Properties predicted by machine learning for materials that may not exist

Formula & Space group & System & Theory & Defect formation energy [eV] \\
\hline
K7Zn4TlSb4 & P-43m & neutral Sb vacancy, Sb-rich & ML-r2SCAN+rVV10 & 3.0 \\